Predictions of a model fitted to DFT for known or invented materials.

B1 KF(100)/TaN(10-10) [P-6m2] interface / ML-r²SCAN+rVV10 (remark: this method failed a lab check) / work of separation: 0.4 J/m^2
pyrochlore-type La2Zr2O7(110)/rhombohedral RhF3(10-14) interface / ML-r²SCAN+rVV10 (remark: this method failed a lab check) / work of separation: 1.8 J/m^2
hexagonal Zr(10-10)/hexagonal InGaO3(0001) interface / ML-r²SCAN+rVV10 (remark: this method failed a lab check) / work of separation: 4.5 J/m^2
P63/mcm Y5Ge3(10-10) on F-43m GaAs(110) / ML-r²SCAN+rVV10 (remark: this method failed a lab check) / work of separation: 2.1 J/m^2
P4/nmm ThOSe(001) on I41/amd GdVO4(100) / ML-r²SCAN+rVV10 (remark: this method failed a lab check) / work of separation: 0.7 J/m^2
tetragonal Ba2ZrO4(001)/cubic LaP(100) interface / ML-r²SCAN+rVV10 (remark: this method failed a lab check) / work of separation: 0.8 J/m^2
kesterite-type Cu2ZnSnS4(100)/tetragonal Sr4P2O(110) interface / ML-r²SCAN+rVV10 (remark: this method failed a lab check) / work of separation: 1.1 J/m^2
cubic CoSi2(111)/orthorhombic CaTiO3(001) interface / ML-r²SCAN+rVV10 (remark: this method failed a lab check) / work of separation: 1.5 J/m^2
hexagonal Ti2GaC(0001)/cubic Si(100) interface, lattice match 2 / ML-r²SCAN+rVV10 (remark: this method failed a lab check) / work of separation: 3.9 J/m^2
tetragonal Sn(110)/hexagonal MoP(10-11) interface / ML-r²SCAN+rVV10 (remark: this method failed a lab check) / work of separation: 2.3 J/m^2
Pnma IrSi(010) on I4/mcm CsN3(100) / ML-r²SCAN+rVV10 (remark: this method failed a lab check) / work of separation: 0.7 J/m^2
zinc-blende BN(100)/cubic SiGe(110) interface, lattice match 2 / ML-r²SCAN+rVV10 (remark: this method failed a lab check) / work of separation: 2.6 J/m^2
CuAu-I-type MnPt(101)/tetragonal PbClF(001) interface / ML-r²SCAN+rVV10 (remark: this method failed a lab check) / work of separation: 0.6 J/m^2
orthorhombic WP2(010)/hexagonal WS2(0001) interface / ML-r²SCAN+rVV10 (remark: this method failed a lab check) / work of separation: 0.3 J/m^2
Pm-3m LaPb3(111) on Fm-3m GeTe(111) / ML-r²SCAN+rVV10 (remark: this method failed a lab check) / work of separation: 0.9 J/m^2
orthorhombic Ag3PS4(010)/tetragonal GeO2(110) interface / ML-r²SCAN+rVV10 (remark: this method failed a lab check) / work of separation: 0.5 J/m^2
tetragonal NiF2(100)/trigonal TiS2(0001) interface / ML-r²SCAN+rVV10 (remark: this method failed a lab check) / work of separation: 0.2 J/m^2
hexagonal WSe2(0001)/cubic ZnSe(100) interface / ML-r²SCAN+rVV10 (remark: this method failed a lab check) / work of separation: 0.3 J/m^2
B1 LiF(100)/monoclinic Lu2SiO5(11-1) interface / ML-r²SCAN+rVV10 (remark: this method failed a lab check) / work of separation: 0.8 J/m^2
orthorhombic AuSn4(010)/HfTiBi(110) [F-43m] interface / ML-r²SCAN+rVV10 (remark: this method failed a lab check) / work of separation: 2.0 J/m^2
Pnma Nd2S3(101) on P63/mmc LiO(0001) / ML-r²SCAN+rVV10 (remark: this method failed a lab check) / work of separation: 1.2 J/m^2
R32 Ni3S2(01-12) on Pmmn Cu3Al(100) / ML-r²SCAN+rVV10 (remark: this method failed a lab check) / work of separation: 2.3 J/m^2
F-43m YNiSb(100) on Fm-3m CaO(100) / ML-r²SCAN+rVV10 (remark: this method failed a lab check) / work of separation: 1.0 J/m^2
cubic YB6(110)/rhombohedral RbTmO2(0001) interface / ML-r²SCAN+rVV10 (remark: this method failed a lab check) / work of separation: 0.4 J/m^2
B2 SmRh(110)/cubic CdTe(111)B interface, lattice match 3 / ML-r²SCAN+rVV10 (remark: this method failed a lab check) / work of separation: 1.7 J/m^2
cubic ZrRu(100)/tetragonal Ga2AsP(100) [zincblende (110)] interface / ML-r²SCAN+rVV10 (remark: this method failed a lab check) / work of separation: 3.1 J/m^2
Fm-3m NaF(100) on Fm-3m PbS(110) / ML-r²SCAN+rVV10 (remark: this method failed a lab check) / work of separation: 0.3 J/m^2
P-4m2 AlInAs2(100) [zincblende (110)] on Fm-3m MgO(100) / ML-r²SCAN+rVV10 (remark: this method failed a lab check) / work of separation: 0.5 J/m^2
P21/c MoO2(10-1) on Pna21 CdP2(010), fit 2 / ML-r²SCAN+rVV10 (remark: this method failed a lab check) / work of separation: 0.8 J/m^2
Pnma BiF3(010) on I4/mmm OsAl2(001), fit 2 / ML-r²SCAN+rVV10 (remark: this method failed a lab check) / work of separation: 2.2 J/m^2
cubic LaMg2(111)/fcc Cu(111) interface, lattice match 2 / ML-r²SCAN+rVV10 (remark: this method failed a lab check) / work of separation: 2.5 J/m^2
cubic Li2AgSb(110)/orthorhombic YF3(010) interface / ML-r²SCAN+rVV10 (remark: this method failed a lab check) / work of separation: 0.6 J/m^2